# Surrogate-model predictions for possibly hypothetical materials

We ran ML-r²SCAN+rVV10 with HSE06 band edges on monolayer ZrS3 on W(100) (remark: this method failed a lab check) and found that its electron barrier is -0.05 eV.